The following values are all machine-learning estimates of the named functional's results, rather than calculations or measurements. Some random noise has been added.

System: interstitial copper at the Ge(110) face beneath a layer of TaC (remark: an idealized interface); functional: surrogate DFT (r2SCAN); interface segregation energy: -2.16 eV.
For a single manganese interstitial at the interface of ErGa2 (relaxed from COD 1525485) on SiGe(100) (remark: an idealized interface), surrogate DFT (r2SCAN) gives the bulk-to-interface transfer energy (dopant energy at the best interface site minus that in the semiconductor) as -2.6 eV.
The value we adopt for the surrogate DFT (r2SCAN) dopant segregation energy (best interface site relative to the semiconductor interior, negative if the interface is preferred) of the Hf_i defect at the boundary between Si(111) and a film of ScRu (remark: an idealized interface) is -3.0 eV.
Based on surrogate DFT (r2SCAN), the interface segregation energy for substitutional nitrogen in the interfacial region of LaZn4/Si(100) (remark: an idealized interface) is estimated at about -2.7 eV.
Result for substitutional arsenic on the Si site at the interface that SiGe(110) forms with TaB (remark: an idealized interface), surrogate DFT (r2SCAN) level, segregation energy (energy change on moving the dopant from inside the semiconductor to its most stable interface site): -0.67 eV.
